Estimated by a model fitted to DFT

Compound	Symmetry	System	Method	Remark	Result
beta-Ga2O3	C2/m	As substituting for Ga directly beside Ca at a site normally held by Ga	surrogate HSE06	shallow levels aren't counted	position of the +2/+1 level above the VBM 0.24 eV
HfO2	Pca21	substitutional Cu on the Hf site with the Ta_Hf substitutional defect as its nearest neighbour	surrogate HSE06	shallow levels aren't counted	thermodynamic charge transition level (-6/-7) from the valence band 5.88 eV